Surrogate-model predictions

| Formula | Space group | Case | Functional | Remark | Result |
|---|---|---|---|---|---|
| ceria (CeO2) | Fm-3m | interstitial N next to interstitial N | ML-predicted DFT-HSE06 | shallow levels aren't counted | charge-state transition level (0/2+) referenced to the VBM 2.12 eV |
| 4H-SiC | - | Mn-Mg pair (Mn$_{\mathrm{i}}$–Mg$_{\mathrm{Si}}$) | surrogate DFT-HSE06 | shallow levels aren't counted | charge-state transition level (−/0) referenced to the VBM 1.97 eV |
| bixbyite In$_{2}$O$_{3}$ | Ia$\bar{3}$ | vanadium at an interstitial site neighboring Cu at an interstitial site | ML-DFT-HSE06 | shallow levels aren't counted | charge-state transition level (+/2+) referenced to the VBM 2.43 eV |
| ordered Hf$_{0.5}$Zr$_{0.5}$O$_{2}$ | Pc | W-S pair (W$_{\mathrm{Zr}}$–S$_{\mathrm{O}}$), ordered mixed crystal | ML-estimated DFT-HSE06 | shallow levels aren't counted | charge-state transition level (6+/8+) referenced to the VBM 0.78 eV |
| MgO | Fm-3m | S on O's site next to Ti on Mg's site | ML-estimated DFT-HSE06 | shallow levels aren't counted | charge-state transition level (+/2+) referenced to the VBM 3.13 eV |
| ferroelectric orthorhombic HfO$_{2}$ | - | Na-Lu pair (Na$_{\mathrm{i}}$–Lu$_{\mathrm{Hf}}$) | ML-predicted DFT-HSE06 | shallow levels aren't counted | charge-state transition level (2−/0) referenced to the VBM 5.72 eV |
| rutile GeO$_{2}$ | - | F-Li pair (F$_{\mathrm{i}}$–Li$_{\mathrm{Ge}}$) | ML-estimated DFT-HSE06 | shallow levels aren't counted | charge-state transition level (3−/2−) referenced to the VBM 2.29 eV |
| h-BN | P6$_{3}$/mmc | Li-Li pair (Li$_{\mathrm{B}}$–Li$_{\mathrm{B}}$) | ML-estimated DFT-HSE06 | shallow levels aren't counted | charge-state transition level (2−/−) referenced to the VBM 3.23 eV |
| Si-I | - | Na-Cr pair (Na$_{\mathrm{i}}$–Cr$_{\mathrm{i}}$) | ML-DFT-HSE06 | shallow levels aren't counted | charge-state transition level (+/2+) referenced to the VBM 0.66 eV |
| β-Ga$_{2}$O$_{3}$ | C2/m | vanadium at an interstitial site neighboring a missing O atom | estimated DFT-HSE06 | shallow levels aren't counted | charge-state transition level (+/2+) referenced to the VBM 3.04 eV |
| cubic Sc$_{2}$O$_{3}$ | - | Sn-Mo pair (Sn$_{\mathrm{Sc}}$–Mo$_{\mathrm{Sc}}$) | ML-estimated DFT-HSE06 | shallow levels aren't counted | charge-state transition level (2+/3+) referenced to the VBM 2.35 eV |
| α-Al2O3 | R-3c | Mg on Al's site next to Ni on Al's site | ML-predicted DFT-HSE06 | shallow levels aren't counted | charge-state transition level (+/2+) referenced to the VBM 0.11 eV |
| tetragonal SnO | - | vanadium at an interstitial site neighboring a missing O atom | surrogate DFT-HSE06 | shallow levels aren't counted | charge-state transition level (+/2+) referenced to the VBM 0.54 eV |
| ZB InP | - | Ti-P pair (Ti$_{\mathrm{In}}$–P$_{\mathrm{In}}$) | surrogate DFT-HSE06 | shallow levels aren't counted | charge-state transition level (+/2+) referenced to the VBM 0.72 eV |
| rhombohedral perovskite AlLaO$_{3}$ | - | Be-Cd pair (Be$_{\mathrm{i}}$–Cd$_{\mathrm{La}}$) | surrogate DFT-HSE06 | shallow levels aren't counted | charge-state transition level (−/+) referenced to the VBM 4.86 eV |
| sphalerite ZnSe | - | Na-N pair (Na$_{\mathrm{Zn}}$–N$_{\mathrm{Se}}$) | ML-estimated DFT-HSE06 | shallow levels aren't counted | charge-state transition level (2−/−) referenced to the VBM 0.32 eV |